Surrogate-model predictions

| compound | method | remark | work of separation W_sep [J/m2] |
|---|---|---|---|
| film of I4/mmm TiGa3 (001) on F-43m CdS (110) | ML-estimated r2SCAN+rVV10 | this method failed a lab check: work of separation | 1.41 |
| film of Pm-3m CoAl (110) on Fd-3m NdPt2 (100) | ML-estimated r2SCAN+rVV10 | - | 3.23 |
| YTaO4 (−111)–Co (0001) interface | ML-estimated r2SCAN+rVV10 | this method failed a lab check: a work of adhesion's change between two substrates | 1.15 |
| film of Fddd TiSi2 (001) on P6/mmm TaB2 (0001) | ML-estimated r2SCAN+rVV10 | - | 4.78 |
| film of P6/mmm ZrB2 (0001) on R-3m CsICl2 (10-11) | ML-estimated r2SCAN+rVV10 | this method failed a lab check: work of separation | 2.68 |
| film of P-3m1 Co2AlSi2 (0001) on Fm-3m AgBr (100) | ML-estimated r2SCAN+rVV10 | this method failed a lab check: work of separation | 1.14 |
| Ca(001) on Zr-ended ZrB2(0001) (aluminium diboride structure) | ML-estimated r2SCAN+rVV10 | this method has passed no lab check, and failed one on pairs that react | 1.98 |
| film of Pm-3m NbIr3 (100) on Pnma Sb2S3 (101) | ML-estimated r2SCAN+rVV10 | this method failed a lab check: work of separation | 2.94 |
| film of F-43m BN (100) on C2/m AlNbO4 (20-1) | ML-estimated r2SCAN+rVV10 | - | 1.77 |
| film of Im-3m Li (100) on Pnma ScAlO3 (100) | ML-estimated r2SCAN+rVV10 | this method failed a lab check: work of separation | 1.38 |
| Mo2N (100)–La (001) interface | ML-estimated r2SCAN+rVV10 | this method has passed no lab check, and failed one on pairs that react | 2.34 |
| film of Pnma Ir2Si (001) on P-3m1 Sc2C (01-11) | ML-estimated r2SCAN+rVV10 | - | 3.94 |
| film of Pm-3m LuMg (100) on Fm-3m HfB12 (111) | ML-estimated r2SCAN+rVV10 | - | 4.91 |
| film of P3_121 BeF2 (10-11) on Pnma PbBr2 (100) | ML-estimated r2SCAN+rVV10 | - | 0.34 |
| film of Fm-3m RbI (110) on P-3m1 MgI2 (0001) | ML-estimated r2SCAN+rVV10 | - | 0.15 |
| film of Pnma ZrPtGe (001) on Pnma Sr2Ge (010) | ML-estimated r2SCAN+rVV10 | this method failed a lab check: work of separation | 2.21 |
| film of Fd-3m ZrW2 (100) on Pm-3m Sr3BiN (110) | ML-estimated r2SCAN+rVV10 | this method failed a lab check: work of separation | 1.68 |
| film of P2_1/m HfS3 (001) on F-43m InAs (110) | ML-estimated r2SCAN+rVV10 | - | 0.26 |
| film of P-3m1 HfTe2 (0001) on Fm-3m Ir2P (110) | ML-estimated r2SCAN+rVV10 | - | 0.91 |
| film of Cmcm Fe3Al2Si4 (010) on C2/m Hf2Te (100) | ML-estimated r2SCAN+rVV10 | - | 2.48 |
| corundum-structured In2O3 (11−20)–W (110) interface | ML-estimated r2SCAN+rVV10 | this method failed a lab check: a work of adhesion's change between two substrates | 3.2 |
| film of P2_13 FeSi (100) on F-43m ZnTe (110) | ML-estimated r2SCAN+rVV10 | - | 1.27 |
| film of F-43m GaAs (110) on Pnma LaGaO3 (001) | ML-estimated r2SCAN+rVV10 | - | 1.43 |
| film of P6_3/mmc Cr2AlC (0001) on Cmc2_1 Si2N2O (100) | ML-estimated r2SCAN+rVV10 | this method failed a lab check: work of separation | 3.17 |
| P63/mmc NiAs(10-11) on Fd-3m HfMo2(100) | ML-estimated r2SCAN+rVV10 | - | 4.02 |
| film of Pnma LaScO3 (111) on R-3m KHoS2 (10-14) | ML-estimated r2SCAN+rVV10 | - | 1.1 |
| Pmc21 AlInN2(100) [wurtzite (11-20)] on I4/mmm SrO2(001) | ML-estimated r2SCAN+rVV10 | - | 1.05 |
| film of Pm-3m RuAl (111) on Im-3m V (100) | ML-estimated r2SCAN+rVV10 | - | 5.82 |
| film of P6_3/mmc VP (10-10) on Pnma BiCuS2 (001) | ML-estimated r2SCAN+rVV10 | this method failed a lab check: work of separation | 1.05 |
| Si-terminated Mo5Si3 (110)–Cu (001) interface | ML-estimated r2SCAN+rVV10 | this method has passed no lab check, and failed one on pairs that react | 3.18 |
| P-6m2 WC(10-10) on P-3m1 Ac2O3(0001) | ML-estimated r2SCAN+rVV10 | this method failed a lab check: work of separation | 1.87 |
| film of P6_3/mmc CrSb (0001) on I4/mmm Gd2BiO2 (101) | ML-estimated r2SCAN+rVV10 | - | 2.28 |